Rough figures, taken from calculations and perturbed at random.

For a germanium–magnesium defect pair (Ge_{Zr}–Mg_{Zr}) in monoclinic zirconia (remark: the host may rearrange around Ge_Zr–Mg_Zr(0)), we find the approximate HSE pair binding energy (positive if bound) for neutral defects to be about 0.96 eV.
For the pair binding energy (positive if bound) for neutral defects for a sulfur–fluorine defect pair (S_{N}–F_{i}) in alpha-gallium nitride (remark: F_i can rearrange into a lower defect), the approximate HSE value is 2.99 eV.
In the case of a vacancy–hydrogen defect pair (V_{Cu}–H_{i}) in cuprite cuprous oxide (remark: the host may rearrange around v_Cu(0)), the pair binding energy (positive if bound) for neutral defects from approximate HSE is about 2.54 eV.
Turning to a silicon–hydrogen defect pair (Si_{C}–H_{i}) in 4H-silicon carbide, the approximate HSE pair binding energy (positive if bound) for neutral defects amounts to about 0.70 eV.
Estimated pair binding energy (positive if bound) for neutral defects for an indium–sulfur defect pair (In_{Ga}–S_{O}) in β-gallium oxide (C2/m) (approximate HSE): -0.07 eV.
We consider Sc on Ga's site next to Sn on Ga's site in wurtzite GaN (P63mc), for which the approximate HSE pair binding energy (positive if bound) for neutral defects is 0.1 eV.
